Surrogate-model predictions

Calculations on the P<sub>In</sub>-Si<sub>O</sub> complex in InGaZnO<sub>4</sub> in P2/m (ordered alloy structure) with estimated HSE06 hybrid DFT yield a pairing energy (P<sub>In</sub><sup>••</sup> + Si<sub>O</sub>′′ → (P<sub>In</sub>-Si<sub>O</sub>)<sup>×</sup>, energy released on pairing) of 2.86 eV.
With ML-estimated HSE06 hybrid DFT, we obtain for the Cl<sub>O</sub>-P<sub>O</sub> complex in c-In<sub>2</sub>O<sub>3</sub> a pairing energy (Cl<sub>O</sub><sup>•</sup> + P<sub>O</sub><sup>•••</sup> → (Cl<sub>O</sub>-P<sub>O</sub>)<sup>••••</sup>, energy released on pairing) of -0.65 eV.
Calculations on the La<sub>Al</sub>-Se<sub>O</sub> complex in theta-Al<sub>2</sub>O<sub>3</sub> with surrogate HSE06 hybrid DFT yield a pairing energy (La<sub>Al</sub><sup>•</sup> + Se<sub>O</sub><sup>••</sup> → (La<sub>Al</sub>-Se<sub>O</sub>)<sup>•••</sup>, energy released on pairing) of 0.99 eV.
Calculations on vanadium migration by the interstitial mechanism in HfO2 in Pca21 (polar orthorhombic, charge +3) with ML-estimated HSE06 hybrid DFT yield a migration barrier of 2.63 eV.
With ML-predicted HSE06 hybrid DFT, we obtain for Hf migration by the interstitial mechanism in GaP in F-43m (zinc-blende, charge +1) a migration barrier of 1.83 eV.
Calculations on the Sb–vacancy pair moving on the Si sublattice in diamond-cubic Si (charge state -2) with ML-predicted HSE06 hybrid DFT yield a migration barrier of 1.34 eV.
Calculations on the Nb<sub>Ga</sub>-Sr<sub>Ga</sub> complex in wurtzite GaN in P6<sub>3</sub>mc with estimated HSE06 hybrid DFT yield a pairing energy (Nb<sub>Ga</sub><sup>••</sup> + Sr<sub>Ga</sub>′ → (Nb<sub>Ga</sub>-Sr<sub>Ga</sub>)<sup>•</sup>, energy released on pairing) of 1.23 eV.
With ML-predicted HSE06 hybrid DFT, we obtain for the B<sub>Si</sub>-K<sub>i</sub> complex in beta-Si<sub>3</sub>N<sub>4</sub> in P6<sub>3</sub>/m a pairing energy (B<sub>Si</sub>′ + K<sub>i</sub><sup>•</sup> → (B<sub>Si</sub>-K<sub>i</sub>)<sup>×</sup>, energy released on pairing) of 1.01 eV.